| Crystal | Symmetry | Case | Theory | Ionization potential (IP) [eV] |
|---|---|---|---|---|
| Cs2KSb (10-10) | P6_3/mmc, No. 194 | from the bulk band edges | ML-r2SCAN+rVV10 | 1.92 |
| LaCuTeSe (11-1) | P2_1/c, No. 14 | from the bulk band edges | ML-HSE06 | 4.89 |
| AlNb3O6 (01-12) | R-3c, No. 167 | from the bulk band edges | ML-r2SCAN | 4.10 |
| NaTeO2(NO3) | Pbcn, No. 60 | (110) facet, from the bulk band edges | ML-r2SCAN | 7.02 |